compound & space group & case & theory & remark & result \\
\hline
Al$_3$Sc(111)/NaF(110) (rock salt type) & - & - & ML-r2SCAN+rVV10 with HSE06 band edges & - & barrier height Φ$_{Bn}$ 2.17 eV \\
amorphous SiO2/HfO2 with an oxide layer of 50% Ge and 50% Ga & - & - & ML-r2SCAN & a learned potential made the glass; this method failed a lab check; the HfO2 is largely crystalline & gate threshold voltage shift 0.061 V \\
orthorhombic Sr-Pd-Al compound Sr$_2$Pd$_4$Al$_5$(011) surface & Pnma & - & ML-r2SCAN & - & WF 3.23 eV \\
amorphous titanium tungsten tin zinc oxide (W/(Ti+W+Sn+Zn) = 0.26, Sn/(Ti+W+Sn+Zn) = 0.23, Zn/(Ti+W+Sn+Zn) = 0.21) & - & - & ML-r2SCAN & a learned potential made the glass & static relative permittivity 16.4 \\
rhombohedral RbPrTe$_2$ (rubidium praseodymium telluride) & R$\bar{3}$m & (01$\bar{1}$5) facet, from the bulk band edges & ML-HSE06 & 4f levels left out & ionization potential 4.70 eV \\
monoclinic Ge$_2$NW$_2$Y$_2$ & C2/m & - & ML-r2SCAN & - & plasma frequency ω$_p$ 2.90 eV \\
monoclinic Ca-Au-Al compound Ca$_2$Au$_2$Al(100) surface & C2/c & - & ML-r2SCAN & - & WF 2.83 eV \\
cubic In$_8$S$_{14}$SeZn$_3$ & F$\bar{4}$3m & - & ML-r2SCAN+rVV10 & - & m$_e$* 0.158 m₀ \\
film of Ba$_2$CaWO$_6$(001) [I4/m] on Mg$_3$P$_2$(110) [Ia$\bar{3}$] & - & - & ML-r2SCAN+rVV10 with HSE06 band edges & - & valence band step from Mg$_3$P$_2$ to Ba$_2$CaWO$_6$ -2.43 eV \\
amorphous SiTaYON (17.7 at.% Si, 12.4 at.% Ta, 5.3 at.% Y, 45.2 at.% O and 19.4 at.% N) & - & - & ML-HSE06 & a learned potential made the glass & estimated gap with tail states 3.64 eV \\
amorphous tin hafnium boron oxide (Hf/(Sn+Hf+B) = 0.31, B/(Sn+Hf+B) = 0.04) & - & - & ML-r2SCAN & a learned potential made the glass & static relative permittivity 15.4 \\
orthorhombic Cu$_4$ErMn$_{12}$Ni$_4$Pt$_{10}$(100) surface & Pmn2$_1$ & - & ML-r2SCAN+rVV10 & - & surface energy σ 2.06 J m⁻² \\
Ta6GaSb & Pm-3 & - & ML-r2SCAN & - & ΔE$_f$ -0.12 eV atom⁻¹ \\
triclinic Li$_3$Ni$_2$CoO$_6$ (lithium nickel cobalt oxide) & P$\bar{1}$ & - & ML-r2SCAN+U & - & hole effective mass 3.21 m₀ \\
orthorhombic SnSr$_2$Te$_3$ & Pmc2$_1$ & - & ML-r2SCAN & - & estimated band-gap energy 0.92 eV \\
amorphous InSnBON (25.2 at.% In, 11.3 at.% Sn, 6.9 at.% B, 28.3 at.% O and 28.3 at.% N) & - & - & ML-r2SCAN & a learned potential made the glass & static relative permittivity 19.2 \\